Properties predicted by machine learning for possibly hypothetical materials (not calculations).

crystal	symmetry	theory	predicted E_gap [eV]
Li4MnW3O12	P2	ML-r²SCAN+U	2.46
Ga2HfIn4Mg	Amm2	ML-r²SCAN	0.00